Estimates for ideal, clean interfaces

compound, functional, interfacial work of separation [J/m^2]
VB(001) (Cmcm)/AuSn(10-10) (P6_3/mmc), ML-estimated r²SCAN+rVV10, 2.34
Ag2F(10-10) (P-3m1)/Pt2Si(112) (I4/mmm), ML-estimated r²SCAN+rVV10, 1.97
Zr(0001) (P6_3/mmc)/AuSn(10-10) (P6_3/mmc), ML-estimated r²SCAN+rVV10, 2.87
I41md TaAs(103) on P63/mmc Ti3AlC2(0001), ML-estimated r²SCAN+rVV10, 3.75
Fm-3m Co2FeGa(111) on Pm-3m YZn(110), ML-estimated r²SCAN+rVV10, 3.79
RbTbS2(10-14) (R-3m)/LaScO3(111) (Pnma), ML-estimated r²SCAN+rVV10, 1.13
Fm-3m Au(100) on I41/amd Sn(100), ML-estimated r²SCAN+rVV10, 1.87
Pm-3m MgPd(110) on P-3m1 PtSe2(0001), ML-estimated r²SCAN+rVV10, 1.24